Machine-learning estimates for real and hypothetical materials.

ML-r²SCAN run on iridium diphosphide (IrP2) (#15) finished: incompressibility = 198 GPa
ML-r²SCAN run on terbium iron boride TbFe3B2 (#191) finished: incompressibility = 164 GPa
ML-r2SCAN+rVV10 run on lithium magnesium tin selenide Li2MgSnSe4 (#19) finished: incompressibility = 32.0 GPa
ML-r2SCAN+rVV10 run on SrCu2SiS4 (#152) finished: incompressibility = 71 GPa
ML-r²SCAN run on barium orthoarsenate (Ba3(AsO4)2) (#147) finished: incompressibility = 65 GPa
ML-r²SCAN run on TiCuMnRu3Ga2 (#67) finished: incompressibility = 197 GPa
ML-r2SCAN+rVV10 run on calcium terbium selenide CaTb2Se4 (#62) finished: incompressibility = 58 GPa
ML-r2SCAN+rVV10 run on barium thorium sulfide Ba2ThS6 (#137) finished: incompressibility = 51.8 GPa
ML-r2SCAN+U run on Ca2NiSbO6 (#11) finished: incompressibility = 150 GPa
ML-r²SCAN run on Li3Y4RbSe8 (R-3m) finished: incompressibility = 41.2 GPa
ML-r²SCAN run on barium strontium beryllium bromide Ba7Sr16BeBr48 (#157) finished: incompressibility = 21.0 GPa
ML-r²SCAN run on lanthanum scandium antimonide La4ScSb5 (#139) finished: incompressibility = 57 GPa
ML-r²SCAN run on scandium aluminum titanium oxide ScAlTiO5 (#2) finished: incompressibility = 182 GPa
ML-r2SCAN+U run on zirconium tantalum iron oxide Zr3Ta3FeO14 (#1) finished: incompressibility = 190 GPa
ML-r2SCAN+U run on Ca3Co2O6 (C2/c) finished: incompressibility = 134 GPa
ML-r²SCAN run on intermetallic VRu2Pd8Ir (#123) finished: incompressibility = 218 GPa
ML-r²SCAN run on CrBi4MoO12 (Pca21) finished: incompressibility = 53 GPa
ML-r2SCAN+U run on Al3MoO6 (Pccm) finished: incompressibility = 207 GPa
ML-PBEsol run on intermetallic Ru3Ta4 (#139) finished: incompressibility = 261 GPa
ML-r²SCAN run on Ba4Zr8CoPd2Ru (#82) finished: incompressibility = 43.5 GPa
ML-r²SCAN run on TiReNi4NO5 (#164) finished: incompressibility = 209 GPa
ML-r²SCAN run on ScV2AuS2O2 (#164) finished: incompressibility = 116 GPa
ML-r²SCAN run on Zr7Sc5Si17 (P-31m) finished: incompressibility = 120 GPa
ML-r2SCAN+rVV10 run on C7H5MgAsO5 (#14) finished: incompressibility = 28.5 GPa
ML-r²SCAN run on SrH2P4O12 (P21/c) finished: incompressibility = 34.8 GPa
ML-r²SCAN run on Sr2GaP4N9 (#2) finished: incompressibility = 127 GPa
ML-PBEsol run on Si2Ta4O11 (#15) finished: incompressibility = 189 GPa
ML-r²SCAN run on intermetallic Ca2Ni7Zn3 (#10) finished: incompressibility = 119 GPa
ML-r²SCAN run on Ca2CdMnSeS3 (#8) finished: incompressibility = 52 GPa
ML-r²SCAN run on intermetallic MnRu3 (#59) finished: incompressibility = 243 GPa
ML-r²SCAN run on Zn42Ge3Ir7Ru7W4 (#63) finished: incompressibility = 156 GPa
ML-r2SCAN+rVV10 run on AlBi22MoAs8Se24 (#1) finished: incompressibility = 32.2 GPa